The numbers that follow are not calculations or measurements: all are machine-learned estimates of what the specified method would give. Some random noise has been added.

This section concerns a nearest-neighbor P_Cd–Ag_i pair in cubic CdTe, whose binding energy E_b (neutral defects, energy released on pairing) in surrogate DFT-HSE06 is about 0.6 eV.
Estimated energy of segregation (dopant at the optimal interface site minus dopant in the semiconductor) for antimony substituting for Si located at the SiGe (110)/lanthanum tristannide (relaxed from COD 5910073) boundary (remark: an idealized interface) (surrogate DFT-r2SCAN): -1.9 eV.
This section concerns the Se_Si substitutional defect at the platinum monogermanide/silicon (111) interface (remark: an idealized interface), whose segregation energy (energy change on moving the dopant from inside the semiconductor to its most stable interface site) in surrogate DFT-r2SCAN is about -1.7 eV.
For reference, the surrogate DFT-HSE06 overall binding energy for a single B2Te2V defect in Si (silicon) (remark: all defects neutral) is 6.90 eV.
Turning to arsenic substituting for Si at an interface site in the amorphous Hf₀.₆Mg₀.₄O₁.₆/silicon (001) stack (remark: an idealized interface; a learned potential made the glass), the surrogate DFT-r2SCAN bulk-to-interface transfer energy (dopant energy at the best interface site minus that in the semiconductor) amounts to about -0.6 eV.
With surrogate r²SCAN+rVV10, the relaxed separation work for the palladium (001)/C-terminated tungsten carbide-structured tungsten carbide (0001) junction incorporating sulfur at 11.4 atoms per nm² (remark: this method has passed no lab check, and failed one on pairs that react) is about 1.03 J/m².
In this work, the interstitial binding energy (relative to the existing neutral cluster and a distant neutral interstitial, positive if bound) for a single sodium interstitial trapped by the In3V cluster in Si at the surrogate DFT-HSE06 level is 1.1 eV.
The value we adopt for the surrogate DFT-HSE06 pair binding energy (neutral defects, positive = bound) of S on As's site next to Sb on As's site in zinc-blende GaAs (F-43m) is about 0.5 eV.
The value we adopt for the surrogate DFT-HSE06 neutral-interstitial binding energy of an extra manganese atom between lattice sites held at the vacancy-centred ZnV cluster in α-Ge is 3.0 eV.
We report the surrogate DFT-HSE06 binding energy for neutral defects (positive if bound) for interstitial Co adjacent to Fe at a substitutional site in diamond-cubic germanium (No. 227) as 1.48 eV.
Note on a complex of an extra palladium atom on the monolayer and arsenic at a site normally held by W at nearest-neighbour separation in ML tungsten diselenide (remark: all defects neutral): pairwise binding energy with surrogate DFT-HSE06 is 2.8 eV.
Q: What is the surrogate DFT-HSE06 Eb for neutral pair from neutral constituents (positive if bound) for a selenium atom occupying an oxygen lattice site complexed with the carbon interstitial in cubic yttrium oxide? A: 0.2 eV.
For gold at an interstitial site at the buried interface of NbIr (relaxed from COD 2310164)-covered silicon (001) (remark: an idealized interface), we find the surrogate DFT-r2SCAN solute segregation energy (energy with the dopant at its preferred interface site less that with it in the semiconductor) to be -2.14 eV.
Here the dopant segregation energy (positive if the dopant prefers the semiconductor interior to every interface site) for one bismuth atom in place of a host Si atom at the interface that SiGe (001) forms with amorphous Al₀.₆Hf₀.₄O₁.₇ (remark: an idealized interface; a learned potential made the glass) is given by surrogate DFT-r2SCAN as -0.8 eV.
The surrogate DFT-r2SCAN segregation energy (final minus initial energy as the dopant leaves the semiconductor interior for the best interface site) for one zinc atom in an interstitial position at the interface of silicon (001) with an overlayer of lanthanum monogermanide (remark: an idealized interface) is about -2.14 eV.
